Approximate values: calculated results with some random noise added.

System: As for Si in plane 2 (site 3, with 1 Ti, 2 Ge and 2 Si as neighbours) at a contact of amorphous Ti0.62(Si,Ge)0.38 on Si0.5Ge0.5, sample 2; functional: approximate r2SCAN (Ansatz, on VASP's structure); segregation energy with respect to a bulk site: -0.68 eV.
The approximate r2SCAN meta-GGA functional places the segregation energy per defect for a Σ9(221) copper bicrystal with carbon impurities occupying the boundary's interstitial positions 1 and 3 as well as its large-volume substitutional position at -0.95 eV.
Turning to H_{i}–B_{Be} in wurtzite BeO, the approximate PBE0 binding energy (isolated defects minus complex) for B_{Be}^{+1} + H_{i}^{+1} -> (B_{Be}-H_{i})^{+2} amounts to about -0.25 eV.
For S substituting for Ge or Si at the Si0.75Ge0.25/Si(110) heterointerface (1.19×10¹⁴ cm⁻²) (remark: the alloy is an ordered stand-in), approximate HSE06 hybrid DFT gives the dopant energy at the interface relative to that in bulk Si0.75Ge0.25 as 0.0 eV.
Modelling C on O's site next to interstitial Na in alpha-quartz SiO2 (P3221) with approximate HSE06 hybrid DFT, one finds that the binding energy (isolated defects minus complex) for neutral defects is about 3.51 eV.
What does approximate PBE0 give for the binding energy (isolated defects minus complex) for C_{O}^{+4} + Si_{Hf}^{0} -> (C_{O}-Si_{Hf})^{+4} of C on O's site next to Si on Hf's site in HfO2 (Pca21) (remark: the host may rearrange around C_O(+4))? about 3.44 eV.
